{"formula": "Cu10Mo5Pd9Au6", "sg": "P3", "xc": "ML-DFT-r2SCAN", "Poisson ratio": 0.373}
{"formula": "Ca2YCu2GaO7", "sg": "P1", "xc": "ML-DFT-r2SCAN", "Poisson ratio": 0.296}
{"formula": "orthorhombic MgCo₆Ge₃Sb", "sg": "Pmmn, orthorhombic", "xc": "ML-DFT-r2SCAN", "Poisson ratio": 0.272}
{"formula": "tetragonal Co₄Ga₃", "sg": "I4/mmm, tetragonal", "xc": "ML-DFT-r2SCAN", "Poisson ratio": 0.305}
{"formula": "NaCl-type TmS", "xc": "ML-DFT-r2SCAN", "Poisson ratio": 0.297}
{"formula": "monoclinic RhAu₃Sb₂", "sg": "Pm, monoclinic", "xc": "ML-DFT-r2SCAN", "Poisson ratio": 0.419}
{"formula": "Ca2PtIr3P4", "sg": "P-4m2", "xc": "ML-DFT-r2SCAN", "Poisson ratio": 0.363}
{"formula": "triclinic Co₂Ti₅O₁₃", "sg": "P1, triclinic", "xc": "ML-r2SCAN+U", "Poisson ratio": 0.293}
{"formula": "tetragonal KHfNF₁₀", "sg": "I4₁/amd, tetragonal", "xc": "ML-DFT-r2SCAN", "Poisson ratio": 0.359}
{"formula": "tetragonal TaTi₂Se₄", "sg": "I4̄m2, tetragonal", "xc": "ML-DFT-r2SCAN", "Poisson ratio": 0.243}
{"formula": "cubic Zn₂RhV", "sg": "Fm3̄m, cubic", "xc": "ML-DFT-r2SCAN", "Poisson ratio": 0.355}
{"formula": "Al3CoNiRh", "sg": "Imm2", "xc": "ML-DFT-r2SCAN", "Poisson ratio": 0.267}
{"formula": "trigonal MoFeGaC", "sg": "P3̄m1, trigonal", "xc": "ML-DFT-r2SCAN", "Poisson ratio": 0.266}
{"formula": "tetragonal PdPt₂", "sg": "I4/mmm, tetragonal", "xc": "ML-DFT-r2SCAN", "Poisson ratio": 0.380}
{"formula": "tetragonal RbK₃Ta₄O₁₂", "sg": "P4/mmm, tetragonal", "xc": "ML-DFT-r2SCAN", "Poisson ratio": 0.245}
{"formula": "monoclinic Mn₂OsS₆", "sg": "C2/m, monoclinic", "xc": "ML-r2SCAN+rVV10", "Poisson ratio": 0.249}
{"formula": "orthorhombic O₄H₁₈B₁₂", "sg": "Pmma, orthorhombic", "xc": "ML-r2SCAN+rVV10", "Poisson ratio": 0.289}
{"formula": "triclinic Cs₂W₃O₈(TeO₃)₂", "sg": "P1̄, triclinic", "xc": "ML-DFT-r2SCAN", "Poisson ratio": 0.259}
{"formula": "orthorhombic Ba₅In₄S₄Se₇", "sg": "Imm2, orthorhombic", "xc": "ML-r2SCAN+rVV10", "Poisson ratio": 0.304}
{"formula": "Ca4FeZn3", "sg": "P4/mmm", "xc": "ML-DFT-r2SCAN", "Poisson ratio": 0.256}
{"formula": "Sr6CuNiO8", "sg": "P4/mmm", "xc": "ML-r2SCAN+U", "Poisson ratio": 0.262}
{"formula": "tetragonal Cu₃As", "sg": "I4/mmm, tetragonal", "xc": "ML-DFT-r2SCAN", "Poisson ratio": 0.377}
{"formula": "orthorhombic Ba₃Au₄Si₄", "sg": "Immm, orthorhombic", "xc": "ML-DFT-r2SCAN", "Poisson ratio": 0.302}
{"formula": "hexagonal Ca₃NiZn₃Sc₂", "sg": "P6̄2m, hexagonal", "xc": "ML-DFT-r2SCAN", "Poisson ratio": 0.312}
{"formula": "tetragonal Ba₂SbAs₂", "sg": "P4/mbm, tetragonal", "xc": "ML-r2SCAN+rVV10", "Poisson ratio": 0.290}
{"formula": "cubic Ti₄RhPt₂", "sg": "Pm3̄m, cubic", "xc": "ML-DFT-r2SCAN", "Poisson ratio": 0.335}
{"formula": "GaIn2", "sg": "Pnma", "xc": "ML-DFT-r2SCAN", "Poisson ratio": 0.421}
{"formula": "Sr2Ag2ZrS5", "sg": "P-4m2", "xc": "ML-DFT-r2SCAN", "Poisson ratio": 0.335}
{"formula": "Ca4N2BrF", "sg": "Pm", "xc": "ML-DFT-r2SCAN", "Poisson ratio": 0.263}
{"formula": "hexagonal Ni₃InSn₅", "sg": "P6/mmm, hexagonal", "xc": "ML-DFT-r2SCAN", "Poisson ratio": 0.364}
{"formula": "orthorhombic EuMnSe₃", "sg": "Fdd2, orthorhombic", "xc": "ML-DFT-r2SCAN", "Poisson ratio": 0.319}
{"formula": "tetragonal Ba₂MgGa₇", "sg": "P4̄m2, tetragonal", "xc": "ML-DFT-r2SCAN", "Poisson ratio": 0.220}